| formula | symmetry | case | method | remark | result |
|---|---|---|---|---|---|
| PbNi(SeO3)2 | Cm | - | ML-r2SCAN+U | - | m<sub>e</sub>* 2.11 m₀ |
| orthorhombic Sn<sub>6</sub>Fr<sub>2</sub>HBr<sub>5</sub>O<sub>5</sub> | C222 | - | ML-r2SCAN+rVV10 | - | effective hole mass 1.88 m₀ |
| Ag2ZnSe2 | P21/c | - | ML-DFT (r2SCAN) | - | predicted E<sub>gap</sub> 0.54 eV |
| film of a-In<sub>0.7</sub>Al<sub>0.3</sub>O<sub>1.5</sub> on 4H-SiC | - | - | ML-r2SCAN with hybrid band edges | a learned potential made the glass; this method failed a lab check | conduction-edge offset (In<sub>0.7</sub>Al<sub>0.3</sub>O<sub>1.5</sub> minus 4H-SiC) -1.85 eV |
| cubic Pd<sub>7</sub>Cu<sub>16</sub>Ca<sub>3</sub>Sr<sub>3</sub> | Fm-3m | - | ML-DFT (r2SCAN) | - | predicted E<sub>gap</sub> 0.00 eV |
| orthorhombic Ni<sub>2</sub>YGe | Pnma | - | ML-DFT (r2SCAN) | - | modulus of elasticity in shear 53 GPa |
| MgP2O6 | C2/c | - | ML-r2SCANh | - | optical permittivity ε<sub>opt</sub> 2.44 |
| cubic Na<sub>2</sub>Se | Fm-3m | Mg<sub>Na</sub> defect, at the allowed chemical potentials that minimize its formation energy | ML-r2SCAN+rVV10 with HSE06 band edges | further charges may be stable | defect formation energy at mid-gap -0.58 eV |
| BP(111)B grown on Ga<sub>2</sub>AsP(100) [zincblende (110)] | - | - | ML-r2SCAN+rVV10 | this method failed a lab check | interfacial work of separation 1.54 J/m2 |
| Sr<sub>0.5</sub>Pb<sub>0.5</sub>TiO<sub>3</sub>–Ba<sub>0.5</sub>Pb<sub>0.5</sub>HfO<sub>3</sub> heterointerface (substrate: PrScO<sub>3</sub>(001)) | - | - | an ML model of a dielectric-dependent hybrid with spin–orbit coupling | this method failed a lab check | conduction band offset of Ba<sub>0.5</sub>Pb<sub>0.5</sub>HfO<sub>3</sub> with respect to Sr<sub>0.5</sub>Pb<sub>0.5</sub>TiO<sub>3</sub> 1.02 eV |
| Al<sub>2</sub>O<sub>3</sub>–SiO<sub>2</sub>–Y<sub>2</sub>O<sub>3</sub> glass (36 mol% Al<sub>2</sub>O<sub>3</sub>, 56.1 mol% SiO<sub>2</sub>, 7.9 mol% Y<sub>2</sub>O<sub>3</sub>) | - | - | ML-DFT (r2SCAN) | a learned potential made the glass | zero-frequency dielectric constant 7.29 |
| Ni2Ge3O8 | R-3m | - | ML-DFT (r2SCAN) | - | predicted E<sub>gap</sub> 2.40 eV |
| orthorhombic Al<sub>2</sub>CaTe<sub>4</sub> | Cccm | (011) slab | ML-r2SCAN+rVV10 | - | valence band maximum below the vacuum level 5.95 eV |
| monoclinic Na<sub>3</sub>SrFe<sub>2</sub>P<sub>3</sub>O<sub>12</sub> | C2/c | - | ML-r2SCAN+U | without LO-TO splitting | highest Γ-point phonon frequency 1135 cm⁻¹ |
| Mo<sub>70</sub>Ni<sub>20</sub>P<sub>10</sub> glass | - | - | ML-DFT (r2SCAN) | a learned potential made the glass | E<sub>form</sub> 0.07 eV/atom |
| Yb on top of diamond(110) | - | - | ML-r2SCAN with HSE06 band edges | this method failed a lab check | n-type barrier height 4.13 eV |
| monoclinic Ag<sub>2</sub>GeS<sub>3</sub> | Cc | 300 K | ML-DFT (r2SCAN) | - | phonon thermal conductivity of the isotopically pure crystal 0.37 W/(m K) |
| Ti<sub>5</sub>Si<sub>3</sub> on top of GaN(000-1) | - | - | ML-DFT (r2SCAN) | - | interfacial energy σ 0.45 J/m2 |
| R-3c LaCuO3(10-14) on R-3m Bi2Se3(0001) | - | - | ML-r2SCAN+rVV10 with HSE06 band edges | this method failed a lab check | n-type barrier height -0.16 eV |
| tetragonal Ga<sub>2</sub>In<sub>4</sub>Te<sub>3</sub>O<sub>6</sub> | P-42m | - | ML-DFT (r2SCAN) | without LO-TO splitting | highest Γ-point phonon frequency 606 cm⁻¹ |
| rhombohedral GaHoO<sub>3</sub> | R-3 | - | ML-DFT (LDA) | - | bulk elastic modulus 194 GPa |
| orthorhombic FeBi<sub>2</sub>O<sub>5</sub> | Pnnm | - | ML-r2SCAN+U | - | m<sub>e</sub>* 1.38 m₀ |
| two-layer VTe<sub>2</sub> | - | - | ML-r2SCAN+rVV10 | this method failed a lab check | work of adhesion 0.361 J/m2 |
| monoclinic AgC<sub>6</sub>O<sub>2</sub>N<sub>2</sub>H<sub>5</sub>S | P2<sub>1</sub>/c | - | ML-DD-RSH-CAM with spin-orbit coupling | - | predicted E<sub>gap</sub> 4.86 eV |